Estimated by a model fitted to DFT

monoclinic HfO2 (P21/c), Na on Hf's site next to interstitial O / surrogate hybrid DFT (HSE06) (remark: shallow levels aren't counted) / (-3/-5) transition level above the valence band 3.2 eV
wurtzite AlN, S substituting for N neighboring Sn substituting for Al / ML-estimated hybrid DFT (HSE06) (remark: shallow levels aren't counted) / (0/-1) acceptor level above the valence band 5.41 eV
4H-SiC, Li substituting for Si neighboring a Cr interstitial / ML-hybrid DFT (HSE06) (remark: shallow levels aren't counted) / (+1/0) donor level above the valence band 0.64 eV
monoclinic ZrO2, Al substituting for Zr neighboring Si substituting for O / surrogate hybrid DFT (HSE06) (remark: shallow levels aren't counted) / (+5/+3) transition level above the valence band 2.29 eV
wurtzite GaN (P63mc), N on Ga's site next to Sc on Ga's site / ML-predicted hybrid DFT (HSE06) (remark: shallow levels aren't counted) / (+1/0) donor level above the valence band 1.7 eV
cubic diamond (C), substitutional In neighboring a Cl interstitial / ML-hybrid DFT (HSE06) (remark: shallow levels aren't counted) / (+1/0) donor level above the valence band 0.79 eV
α-Al2O3, Cd substituting for Al neighboring Fe substituting for Al / ML-predicted hybrid DFT (HSE06) (remark: shallow levels aren't counted) / (0/-1) acceptor level above the valence band 1.69 eV
hexagonal La2O3, W substituting for La neighboring a Cr interstitial / surrogate hybrid DFT (HSE06) (remark: shallow levels aren't counted) / (-3/-4) transition level above the valence band 5.21 eV